Estimated by a model fitted to DFT

At the surrogate r2SCAN+rVV10 level, F-43m CdSe(110)/P6222 CrSi2(10-10) shows an interface separation energy of 1.6 J/m².
At the surrogate r2SCAN+rVV10 level, Fm-3m MnS(100)/I41/amd CaCrO4(101) shows an interface separation energy of 0.8 J/m².
At the surrogate r2SCAN+rVV10 level, Fddd RuAl2(111)/Fm-3m Mg2Ge(110) shows an interface separation energy of 1.7 J/m².
According to surrogate r2SCAN+rVV10, Pm-3m TbMg(100)/Cmce BaSiN2(010) (remark: this method failed a lab check: work of separation) has an interface separation energy of 1.1 J/m².
At the surrogate r2SCAN+rVV10 level, Pm-3m PrHg(100)/Fddd BaAu2P4(001) (remark: this method failed a lab check: work of separation) shows an interface separation energy of 2.5 J/m².
At the surrogate r2SCAN+rVV10 level, Fm-3m TaC(100) on Fm-3m KH(100) (remark: this method failed a lab check: work of separation) shows an interface separation energy of 0.7 J/m².
According to surrogate r2SCAN+rVV10, R-3m PdCoO2(01-15)/P4/nmm NdSF(001) (remark: this method failed a lab check: work of separation) has an interface separation energy of 1.5 J/m².
According to surrogate r2SCAN+rVV10, Fm-3m PtIn2(110) on P4/nmm TmOI(001) (remark: this method failed a lab check: work of separation) has an interface separation energy of 0.5 J/m².
According to surrogate r2SCAN+rVV10, P3121 IrGe4(10-11)/P63/mmc BaAgP(10-10) (remark: this method failed a lab check: work of separation) has an interface separation energy of 1 J/m².
At the surrogate r2SCAN+rVV10 level, C2/m CoGe(110)/C2/m Ga4GeO8(001) (remark: this method failed a lab check: work of separation) shows an interface separation energy of 1.5 J/m².
At the surrogate r2SCAN+rVV10 level, Fm-3m La(100)/P21/c NdPO4(010) (remark: this method failed a lab check: work of separation) shows an interface separation energy of 1.4 J/m².
At the surrogate r2SCAN+rVV10 level, Fm-3m TbAs(100)/Fm-3m MgO(100) (remark: this method failed a lab check: work of separation) shows an interface separation energy of 0.6 J/m².
At the surrogate r2SCAN+rVV10 level, P42/mnm Ti2N(210)/P4/mmm MnIr(101) shows an interface separation energy of 3.8 J/m².
According to surrogate r2SCAN+rVV10, P63/mmc NiAs(10-10)/P-3m1 MgI2(0001) (remark: this method failed a lab check: work of separation) has an interface separation energy of 0.2 J/m².
At the surrogate r2SCAN+rVV10 level, Fddd RuAl2(111)/C2/m ZnV2O6(001) shows an interface separation energy of 2 J/m².
At the surrogate r2SCAN+rVV10 level, Cmcm TiSi2(021)/Pm-3n Nb3Pt(110) shows an interface separation energy of 4.4 J/m².
At the surrogate r2SCAN+rVV10 level, Ag(111) deposited on YB2(10−11) (aluminium diboride structure) (remark: this method has passed no lab check, and failed one on pairs that react) shows a work of interfacial separation per unit area of 2 J/m².
At the surrogate r2SCAN+rVV10 level, P-3m1 Ge2Sb2Te5(0001) on P63/mmc Na3P(0001) shows an interface separation energy of 0.5 J/m².
At the surrogate r2SCAN+rVV10 level, I-42d CuBS2(110)/I41/amd ThCl4(101) shows an interface separation energy of 0.2 J/m².
According to surrogate r2SCAN+rVV10, Pm-3m BaSnO3(110)/I-42d MgSiAs2(101) has an interface separation energy of 1.5 J/m².
According to surrogate r2SCAN+rVV10, P-6m2 TaN(10-10) on Fm-3m YSe(100) has an interface separation energy of 1.9 J/m².
At the surrogate r2SCAN+rVV10 level, Os(0001) deposited on V-terminated V2AlC(0001) (211 MAX structure) (remark: this method has passed no lab check, and failed one on pairs that react) shows a work of interfacial separation per unit area of 6.2 J/m².
According to surrogate r2SCAN+rVV10, Fm-3m VN(100)/P6/mmm HfB2(11-20) has an interface separation energy of 3.1 J/m².
According to surrogate r2SCAN+rVV10, Fm-3m Co2MnAl(111)/Fd-3m Si(111) (remark: this method failed a lab check: work of separation) has an interface separation energy of 4.8 J/m².
According to surrogate r2SCAN+rVV10, Pm-3m ScAl3(111)/Pm-3m SrTl(110) has an interface separation energy of 1.5 J/m².
At the surrogate r2SCAN+rVV10 level, Pm-3m PdCu3(111)/Pm-3m YPd3(111) shows an interface separation energy of 3.2 J/m².
At the surrogate r2SCAN+rVV10 level, P42/mnm IrO2(101)/Pc Ag2ZnSiO4(010) (remark: this method failed a lab check: work of separation) shows an interface separation energy of 1.5 J/m².
At the surrogate r2SCAN+rVV10 level, Au(111) deposited on V-terminated VB2(0001) (aluminium diboride structure) (remark: this method has passed no lab check, and failed one on pairs that react) shows a work of interfacial separation per unit area of 4.3 J/m².
According to surrogate r2SCAN+rVV10, Pm-3m BaNbO3(100) on Fm-3m AgBr(100) (remark: this method failed a lab check: work of separation) has an interface separation energy of 1.3 J/m².
According to surrogate r2SCAN+rVV10, Pm-3m SrTl(110)/C2/m AlNbO4(001) (remark: this method failed a lab check: work of separation) has an interface separation energy of 0.8 J/m².
At the surrogate r2SCAN+rVV10 level, P63mc CdBr2(0001)/Fm-3m LuN(100) shows an interface separation energy of 0.5 J/m².
At the surrogate r2SCAN+rVV10 level, R-3m KDyS2(0001)/I4/mmm Ba2ZnN2(101) shows an interface separation energy of 1 J/m².